P4O7Te (P-1) | ML-HSE06+D3 | predicted bandgap 3.71 eV
HfNi2Ga/GaP(100) Schottky junction | ML-r2SCAN | interfacial energy 0.60 J/m^2
Mg2SnGeN4 (Pmn21, orthorhombic), point defect As_Ge | ML-HSE06 (remark: further charges may be stable) | (0/+) level relative to the valence band maximum 2.68 eV
LaBiO2 (P21/m) | ML-r2SCAN | formation energy per atom -2.57 eV per atom
(010)-oriented V3Si2O8 surface (Pc, monoclinic), from the bulk band edges | ML-r2SCAN+U | IP 5.12 eV
Ca2P6O17 (P21, monoclinic) | ML-r2SCAN | high-frequency dielectric constant ε_∞ 2.44
Lu5Si3/GaN(000-1) Schottky junction | ML-r2SCAN with HSE06 band edges (remark: this method failed a lab check) | n-type Schottky barrier height 0.39 eV
In2AlSb3 (I-4m2, tetragonal), point defect Sn_In, under the most favorable growth conditions for the defect | ML-r2SCAN+rVV10 with HSE06 band edges (remark: further charges may be stable) | formation energy ΔE_f with the Fermi level at the center of the bandgap 0.28 eV
NbN/GaAs(100) Schottky junction | ML-r2SCAN | interfacial energy 0.59 J/m^2
TlInO3 (P63cm, hexagonal), point defect V_In | ML-HSE06 (remark: further charges may be stable) | (−/0) level relative to the valence band maximum 1.36 eV
(001)-oriented SrPd2Al2 surface (P4/nmm, tetragonal) | ML-r2SCAN | workfunction 2.28 eV
Mo(110)/Na2O(110) (antifluorite structure) | ML-r2SCAN+rVV10 (remark: this method failed a lab check) | work of separation 1.57 J/m^2
Hf3GeO8 (P2, monoclinic), point defect N_O | ML-HSE06 (remark: further charges may be stable) | (−/0) level relative to the valence band maximum 2.25 eV
C16H12BrNO5S (P-1) | ML-r2SCAN+rVV10 | m_e* 8.6 m_e
amorphous Ge0.15P0.17Te0.36Se0.32 | ML-r2SCAN with HSE06's shift (remark: a learned potential made the glass; this method failed a lab check) | predicted Tauc gap 0.93 eV
Ni5GeFe (P4/mmm) | ML-r2SCAN | free-carrier plasma frequency 3.54 eV